Pd2B/Ge(111) contact | ML-r2SCAN with HSE06 band edges (remark: this method failed a lab check) | electron barrier height: 0.63 eV
ZrPt3/3C-SiC(001) contact | ML-r2SCAN with HSE06 band edges (remark: this method failed a lab check) | electron barrier height: 0.70 eV
NiGa/AlN(0001) contact | ML-r2SCAN with HSE06 band edges (remark: this method failed a lab check) | electron barrier height: 2.68 eV
TiIr/6H-SiC(000-1) contact | ML-r2SCAN with HSE06 band edges (remark: this method failed a lab check) | electron barrier height: 0.96 eV